an ML model of a learned potential predicts that amorphous Al72Si23La5 oxide has a density of 3.0 g/cm³.
ML-DFT-r2SCAN predicts that tetragonal AlRePd₂Pt₂ (#139) has a plasma frequency of 4.9 eV.
ML-DFT-r2SCAN gives the orthorhombic VW₂B₄ (103) surface (#71) a work function of 4.7 eV.
ML-DFT-r2SCAN gives a-Si₂₃.₆Y₇.₁La₄.₆O₆₄.₇ (remark: a learned potential made the glass) a static dielectric constant of 9.